# Machine-learning estimates for real and hypothetical materials (not calculations)

crystal	space group	case	functional	remark	result
junction between GaAsSb (Sb fraction 0.25) and Zn$_{0.25}$Mg$_{0.75}$Se$_{0.75}$Te$_{0.25}$, coherently strained to (001)-oriented AlP$_{0.75}$Sb$_{0.25}$	-	-	ML-HSE06 + spin-orbit coupling	this method failed a lab check	conduction band lineup (Zn$_{0.25}$Mg$_{0.75}$Se$_{0.75}$Te$_{0.25}$ measured from GaAs$_{0.75}$Sb$_{0.25}$) 0.3 eV
film of tetragonal AgAlS$_{2}$ (101) on tetragonal Pt$_{2}$Si (112)	-	-	ML-r2SCAN+rVV10	this method failed a lab check	ideal work of separation 1.4 J m⁻²
As$_{32}$Sb$_{16}$Te$_{13}$S$_{39}$ glass	-	-	ML-hybrid DFT (HSE06)	a learned potential made the glass	predicted electronic gap not counting tail states 2.0 eV
praseodymium oxyselenide	I4/mmm	-	ML-DFT (r2SCAN)	-	conduction-band effective mass 1.2 m0
a-Hf–Al–Ti–Si–O (21.2 at.% Hf, 8.3 at.% Al, 2.8 at.% Ti, 2.4 at.% Si and 65.3 at.% O)	-	-	ML-r2SCAN+rVV10	a learned potential made the glass	elastic modulus (E) 142 GPa
copper zinc silicon sulfide	I$\bar{4}$	temperature: 300	ML-DFT (r2SCAN)	-	isotopically pure average lattice thermal conductivity at 300 K (r2SCAN, BTE) 7 W/(m K)
film of cubic Ir (111) on orthorhombic Pb$_{2}$OClF (001)	-	-	ML-r2SCAN+rVV10	this method failed a lab check	ideal work of separation 0.9 J m⁻²
film of tetragonal ZrSiS (001) on cubic LaAlO$_{3}$ (110)	-	-	ML-r2SCAN+rVV10	this method failed a lab check	ideal work of separation 0.6 J m⁻²
Ti (0001)–ML MoTe$_{2}$ interface	-	-	ML-r2SCAN+rVV10	-	unrelaxed work of separation W$_{sep}$ 1.6 J m⁻²
aluminum arsenate	P3$_{1}$21	tin incorporated on the arsenic sublattice	ML-hybrid DFT (HSE06)	further charges may be stable	transition level ε(0/-1) measured from the VBM 2.1 eV
Al$_{2}$Ga$_{2}$SiC$_{4}$	P$\bar{1}$	-	ML-DFT (r2SCAN)	without LO-TO splitting	top zone-centre optical mode 879 cm-1
Rb$_{2}$Bi$_{2}$SeS$_{3}$	P4$_{2}$/mnm	neutral vacant selenium site, Se-rich growth conditions	ML-DFT (r2SCAN)	-	ΔE$_{f}$ 2.1 eV
NiAuTe	I4/mmm	-	ML-DFT (PBEsol)	-	shear modulus G 30 GPa
AgCd$_{2}$AlS$_{4}$	I$\bar{4}$2m	magnesium incorporated on the aluminum sublattice, at the chemical potential limit most favorable to the defect	ML-r2SCAN with HSE06 band edges	further charges may be stable	midgap formation energy 0.6 eV
Sc2MoO6	Pc	-	ML-DFT (r2SCAN)	without LO-TO splitting	top zone-centre optical mode 846 cm-1
film of cubic MgTe$_{2}$ (110) on trigonal CaIr$_{2}$P$_{2}$ (10$\bar{1}$0)	-	-	ML-r2SCAN+rVV10	this method failed a lab check	ideal work of separation 1.3 J m⁻²
silver pertechnetate	I4$_{1}$/a	-	ML-DFT (r2SCAN)	-	isotopically pure average lattice thermal conductivity at 300 K (r2SCAN, BTE) 0.9 W/(m K)
CrMnIrGa	F-43m	(100) surface	ML-DFT (r2SCAN)	-	E$_{surf}$ 2.1 J m⁻²
K$_{2}$In$_{4}$SnPt$_{3}$S$_{8}$	Pa$\bar{3}$	-	ML-DFT (r2SCAN)	-	bulk modulus B 55 GPa
Zn$_{2}$TeSe	R3m	tellurium-on-zinc antisite defect	ML-r2SCAN+rVV10 with HSE06 band edges	further charges may be stable	transition level ε(+1/0) measured from the VBM 0.5 eV
SrNiPdAs$_{2}$	P4/nmm	-	ML-DFT (r2SCAN)	-	predicted E$_{g}$ 0.0 eV
Mg$_{2}$Cu/α-Ga$_{2}$O$_{3}$ (0001)	-	-	ML-r2SCAN with HSE06 band edges	this method failed a lab check	electron injection barrier -0.1 eV
NiGaP	F$\bar{4}$3m	-	ML-DFT (r2SCAN)	-	ω$_{p}$ 5.3 eV
AlGaTePb	P$\bar{6}$m2	neutral vacant gallium site, Ga-rich growth conditions	ML-r2SCAN+rVV10	-	ΔE$_{f}$ 0.9 eV
film of tetragonal Ag$_{2}$BaGeS$_{4}$ (100) on hexagonal MoTe$_{2}$ (0001)	-	-	ML-r2SCAN+rVV10	this method failed a lab check	ideal work of separation 0.3 J m⁻²
MgSn$_{3}$Te$_{4}$	P$\bar{4}$m2	-	ML-r2SCAN+rVV10	without LO-TO splitting	top zone-centre optical mode 215 cm-1
TiGa$_{3}$V$_{2}$	P$\bar{3}$m1	-	ML-DFT (r2SCAN)	-	predicted E$_{g}$ 0.0 eV
Pd(111) on TiC(110) (rock salt structure)	-	-	ML-r2SCAN+rVV10	this method failed a lab check	ideal work of separation 4.6 J m⁻²
Pm-3m MgPd(110) on Pa-3 ZnSe2(100)	-	-	ML-r2SCAN+rVV10 with HSE06 band edges	this method failed a lab check	electron injection barrier 1.3 eV
Mo3MnC	#8	-	ML-DFT (r2SCAN)	-	predicted E$_{g}$ 0.0 eV
film of hexagonal CdSe (11$\bar{2}$0) on TiO$_{2}$ (101) [I4$_{1}$/amd]	-	-	ML-r2SCAN+rVV10	this method failed a lab check	ideal work of separation 0.4 J m⁻²
La$_{2}$Th$_{2}$ScCo$_{8}$B$_{9}$	Pmc2$_{1}$	-	ML-DFT (PBEsol)	-	formation enthalpy -0.5 eV/atom